Neither calculated nor measured, every value below is a machine-learned model's estimate of what the named method would find. Some random noise has been added.

The ML-predicted HSE06 hybrid DFT prediction for the binding energy of the complex (neutral pair from neutral constituents, isolated defects minus complex) of an interstitial niobium atom complexed with silicon-site magnesium ($\mathrm{Nb_{i}}$–$\mathrm{Mg_{Si}}$) in zinc blende SiC is about 3.81 eV.
Next is the Mo_Si–P_Si center in 3C-SiC (F-43m), where ML-predicted HSE06 hybrid DFT puts the E_b (isolated defects minus complex) for neutral pair from neutral constituents at about 2.0 eV.
In the case of H on As's site next to interstitial Ag in cubic BAs (F-43m), the association energy (positive means attraction) for neutral defects from ML-predicted HSE06 hybrid DFT is 4.7 eV.
The ML-predicted r2SCAN meta-GGA value of the work of separation (relaxed separated slabs minus the joined interface, per unit area, with the impurity on its preferred side) for the Cu(111)-on-Si-terminated La2SiO5(010) (X1 oxyorthosilicate structure) interface carrying 4.0 atoms of carbon per square nanometre (remark: not checked against measurements) is about 0.6 J m⁻².
System: interstitial N next to interstitial Pt in zinc-blende GaP (F-43m); functional: ML-predicted HSE06 hybrid DFT; pair binding energy (neutral pair from neutral constituents, energy released on pairing): 2.9 eV.
